Estimates, from a fitted model

# ML-estimated refractive index n; ML-estimated optical dielectric constant; ML-estimated formation enthalpy [eV/atom]; ML-estimated volume per atom V₀ [Å³]; ML-estimated thermal conductivity [W/mK]
Na3InF6 is 1.35 1.83 -2.94 13.57 2.83
Ca0.38Sr0.3069Zn0.0031Ba0.31H2 is 1.98 3.98 -0.63 14.66 2.32
NaAlH2CS5 is 1.89 3.51 -0.61 20.1 1.53
Fe0.7Mg0.2Ba0.025Sr0.075O2H2 is 1.73 3.09 -1.45 8.50 2.33
Cu2SiO4 is 2.02 3.89 -1.79 10.56 5.4
CrCa2Se5 is 3.00 8.3 -1.23 23.7 0.97
K1.8Ag0.2SiF6 is 1.33 1.76 -3.26 14.95 1.27
CdCs4Bi2Cl12 is 1.81 3.37 -1.67 32.7 0.318
Bi2KO6 is 2.03 3.80 -1.09 16.73 3.56
Ni0.5Co0.5S1.92 [Pa-3] is 3.53 11.4 -0.46 14.97 4.88
SrZrSi3O9 is 1.66 2.80 -3.36 13.52 2.52
ZnH2 is 1.93 4.06 0.04 11.14 5.01
BaSO3 [P2_1/m] is 1.71 2.98 -2.48 16.10 2.41
Cs2Mg2S3O12 is 1.55 2.41 -2.19 15.16 1.45
MnH4NO4 is 1.60 2.64 -0.87 9.44 1.54
Ni0.99Co0.01HF is 1.87 3.52 -1.16 8.28 10.9
Rb2Sr3Mn2P6O21 is 1.61 2.63 -2.80 14.11 1.57
HLi2PO4 is 1.51 2.30 -2.37 10.08 2.26
Zn(NH3)2I2 is 1.78 3.15 -0.50 16.55 1.41
Cs2Sn2TeO7 is 1.86 3.42 -1.79 18.03 1.27
CaNi(CS3)2 is 2.40 5.6 -0.60 18.94 2.26
K0.2Na0.8NO3 is 1.51 2.19 -0.99 13.25 1.61
BaCd(CO3)2 is 1.71 2.93 -2.04 13.27 2.07
K7BaLa15Gd2O30 [R32] is 1.94 3.83 -3.30 17.85 1.28